Machine-learning estimates:

ML-r2SCAN+rVV10 run on Cu2CdSiSe4 in I-42m, at 300 K finished: isotopically pure lattice thermal conductivity = 3.4 W/(m K)
ML-r²SCAN run on M′-type NdTaO4, at 300 K finished: isotopically pure lattice thermal conductivity = 7.5 W/(m K)
ML-r2SCAN+rVV10 run on BaAlPSe in Pca21, temperature: 300 finished: mean lattice thermal conductivity with one isotope of each element at 300 K by the Boltzmann equation in r2SCAN = 1.83 W/(m K)
ML-r²SCAN run on YIn3S6 in R3 finished: mean lattice thermal conductivity with one isotope of each element at 300 K by the Boltzmann equation in r2SCAN = 2.47 W/(m K)
ML-r²SCAN run on Ca4Bi2S in I4/mmm finished: mean lattice thermal conductivity with one isotope of each element at 300 K by the Boltzmann equation in r2SCAN = 1.36 W/(m K)
ML-r²SCAN run on Ba4InReO8 in Cmmm, temperature: 300 finished: mean lattice thermal conductivity with one isotope of each element at 300 K by the Boltzmann equation in r2SCAN = 2.85 W/(m K)
ML-r²SCAN run on Sn2Ta2O7 in P2/c, at 300 K finished: isotopically pure lattice thermal conductivity = 1.96 W/(m K)
ML-r2SCAN+rVV10 run on SrGa2Br6 in P4_2/m, temperature: 300 finished: mean lattice thermal conductivity with one isotope of each element at 300 K by the Boltzmann equation in r2SCAN = 0.42 W/(m K)
ML-r²SCAN run on MoO3 in P-1 finished: mean lattice thermal conductivity with one isotope of each element at 300 K by the Boltzmann equation in r2SCAN = 5.5 W/(m K)
ML-r2SCAN+rVV10 run on Tl2Sn2SeS4 in C2/c, temperature: 300 finished: mean lattice thermal conductivity with one isotope of each element at 300 K by the Boltzmann equation in r2SCAN = 0.59 W/(m K)
ML-r²SCAN run on Sr3Ga4O9 in P-1, temperature: 300 finished: mean lattice thermal conductivity with one isotope of each element at 300 K by the Boltzmann equation in r2SCAN = 2.10 W/(m K)
ML-r²SCAN run on Rb16SrBe7Si7GeS32 in P-1, at 300 K finished: isotopically pure lattice thermal conductivity = 0.48 W/(m K)
ML-r2SCAN+rVV10 run on Ba2LuInSe5 in Cmc2_1, at 300 K finished: isotopically pure lattice thermal conductivity = 1.71 W/(m K)
ML-r2SCAN+rVV10 run on ordered Ga0.5In0.5Te in P-6m2, at 300 K finished: isotopically pure lattice thermal conductivity = 7.4 W/(m K)
ML-r2SCAN+rVV10 run on CaZnBr4 in Pbcn, at 300 K finished: isotopically pure lattice thermal conductivity = 0.66 W/(m K)
ML-r2SCAN+rVV10 run on Cd4SeTe3 in Pmn21 finished: mean lattice thermal conductivity with one isotope of each element at 300 K by the Boltzmann equation in r2SCAN = 3.03 W/(m K)
ML-r2SCAN+rVV10 run on Na2Te in Pnma, at 300 K finished: isotopically pure lattice thermal conductivity = 0.87 W/(m K)
ML-r²SCAN run on Li4Ta3AsO12 in R3, at 300 K finished: isotopically pure lattice thermal conductivity = 5.9 W/(m K)
ML-r2SCAN+rVV10 run on InGe3P in Imm2 finished: mean lattice thermal conductivity with one isotope of each element at 300 K by the Boltzmann equation in r2SCAN = 22.3 W/(m K)
ML-r²SCAN run on GaSbO3 in P2_1/c finished: mean lattice thermal conductivity with one isotope of each element at 300 K by the Boltzmann equation in r2SCAN = 4.1 W/(m K)
ML-r2SCAN+U run on In2MnTiO6 in P21/c, at 300 K finished: isotopically pure lattice thermal conductivity = 3.3 W/(m K)
ML-r2SCAN+U run on Ba8In3FeBi4O20 in Cc, at 300 K finished: isotopically pure lattice thermal conductivity = 1.22 W/(m K)
ML-r²SCAN run on FrMg8GeAsP8 in P2_1/m, temperature: 300 finished: mean lattice thermal conductivity with one isotope of each element at 300 K by the Boltzmann equation in r2SCAN = 1.95 W/(m K)
ML-r²SCAN run on CaSn2MoS2O4 in P-421c, at 300 K finished: isotopically pure lattice thermal conductivity = 1.76 W/(m K)